Surrogate-model predictions

## Co₂Si(100)/ScSi(010) interface
surrogate r2SCAN+rVV10 results
separation work: 4.16 J m-2

## Fd-3m NdMg2(111) on I4/mmm In(101)
surrogate r2SCAN+rVV10 results
separation work: 1.86 J m-2

## Pm-3m TbZn(111) on I4/mcm CuAl2(110)
surrogate r2SCAN+rVV10 results
separation work: 2.89 J m-2

## Fm-3m Pd(100) on F-43m CdTe(110)
surrogate r2SCAN+rVV10 results
remark: this method failed a lab check: work of separation
separation work: 1.92 J m-2

## TaTe₂(201̄)/BiOF(001) interface
surrogate r2SCAN+rVV10 results
remark: this method failed a lab check: work of separation
separation work: 0.3 J m-2

## Au(100)/Mo₂C(101) interface
surrogate r2SCAN+rVV10 results
separation work: 3.13 J m-2

## PdGa(111)/Te(101̄0) interface
surrogate r2SCAN+rVV10 results
remark: this method failed a lab check: work of separation
separation work: 1.53 J m-2

## ScAs(100)/YPt₂(111) interface
surrogate r2SCAN+rVV10 results
separation work: 2.06 J m-2

## C2/c SnNb2O6(100) on Pmc21 AlGaN2(100) [wurtzite (11-20)]
surrogate r2SCAN+rVV10 results
separation work: 1.28 J m-2

## ScSb(100)/MgAl₂C₂(0001) interface
surrogate r2SCAN+rVV10 results
remark: this method failed a lab check: work of separation
separation work: 1.02 J m-2

## LaScO₃(001)/Ag₂SeO₄(011) interface
surrogate r2SCAN+rVV10 results
separation work: 1.52 J m-2

## Y₃Ge₅(011)/tetragonal BaTiO₃(100) interface
surrogate r2SCAN+rVV10 results
remark: this method failed a lab check: work of separation
separation work: 1.99 J m-2